# Neural-network predictions (not calculations)

* NaMgCoCl6 in P312: ML-r2SCAN+rVV10 electron effective mass 9.7 m₀
* ordered Hf₀.₄Zr₀.₆Ge in Cmcm, #63: ML-DFT (r2SCAN) G-modulus 69 GPa
* Hf₄Ga₂CN in Fmm2, #42: ML-DFT (r2SCAN) bulk modulus B0 158 GPa
* MgAl₄SiP₆ in I2₁2₁2₁, #24, (102) surface plane, from the bulk band edges: ML-r2SCAN+rVV10 ionisation energy 5.82 eV
* C₈H₁₈N₂O₄ in C2/m, #12, (201) surface plane: an ML model of the study of adsorption in HSE06+D4 (starting from r2SCAN's structures) ΔE_ads(CO) at the HSE06-D4 level -0.14 eV
* GeW₂O₇ in P2₁, #4, V_Ge migration, ion charge: 2, path: the easiest: ML-HSE06 on a learned potential's paths diffusion barrier 1.66 eV
* ScNb₂B₆ in R3̄m, #166: ML-DFT (r2SCAN) bulk modulus B0 263 GPa
* amorphous B₀.₅₅H₀.₃₅N₀.₁ (mass density 2.014 g cm⁻³): ML-r2SCAN+rVV10 (remark: a learned potential made the glass) formation energy per atom -0.10 eV per atom